# Predictions of a model fitted to DFT for real and hypothetical materials

## CuInO$_2$(01$\bar{1}$2) [R$\bar{3}$m] covered by RbI(100) [Fm$\bar{3}$m]
ML-r²SCAN+rVV10 results
remark: this method failed a lab check
work of separation: 0.4 J/m²

## lead in silver at 600 K
ML-r²SCAN results
free energy of segregation to grain boundaries: -0.3 eV

## BeTe(111)B [F$\bar{4}$3m] covered by CdBr$_2$(0001) [P6$_3$mc] [4H polytype], coincidence cell 2
ML-r²SCAN+rVV10 results
remark: this method failed a lab check
work of separation: 0.2 J/m²

## Y$_3$Al$_5$O$_{12}$(100) [Ia$\bar{3}$d] on a CdSe(110) [F$\bar{4}$3m] substrate
ML-r²SCAN+rVV10 with HSE06 band edges results
valence offset (film less substrate): -2.2 eV